ML estimates for real and hypothetical materials

The (001) surface of BaSiN2 (P4/nmm) was studied in ML-r²SCAN+rVV10, where its ionization potential (IP) equals 1.44 eV.
Within ML-r2SCAN, the (001) surface of Cs2Ni(FN)4 (I4/mcm) is found to have a surface energy σ of 0.11 J m⁻².